Approximate values from a learned model for materials that may not exist (not first-principles results):

Rb2Al2O(PO4)2 (P-1, no. 2), at 300 K / ML-r²SCAN / lattice thermal conductivity κl in the absence of isotopic disorder 1.2 W/mK
amorphous Al39La31As30 oxide / an ML model of a learned potential / mass density ρm 4.4 g/cm^3
AsSeS glass (atomic ratio As:Se:S = 7:62:31) / ML-r²SCAN (remark: a learned potential made the glass) / static relative permittivity 7.0
Os2TaAl (P-3m1, no. 164), Os interstitial migration, path: the easiest / ML-r2SCAN on a learned potential's paths / migration energy 0.9 eV
fcc Cu, Tc in dilute solid solution / ML-r²SCAN / E_sol relative to the pure solute element 1.5 eV
Li5NIBr(105) surface (Imm2, no. 44) / ML-r²SCAN / surface energy per unit area 0.4 J m⁻²
K3BrCl2 (P-3m1) / ML-r2SCAN+rVV10 / hole effective mass 4 m_0
K6ThSiMo2O14 (P21/m, no. 11) / ML-r2SCAN+rVV10 / estimated Eg 2.0 eV
GeN:H glass (21 at.% Ge, 20 at.% N and 59 at.% H, mass density 2.001 g cm⁻³) / ML-r2SCAN+rVV10 (remark: a learned potential made the glass) / E-modulus 63 GPa
Mn2V3O8 (P63mc, no. 186) / ML-HSE / estimated Eg 2.0 eV
Au2Bi3Xe2F19 (P-1, no. 2) / ML-HSE / estimated Eg 2.9 eV
K2AcMnH6 (Fm-3m, no. 225) / ML-r²SCAN / shear modulus 25 GPa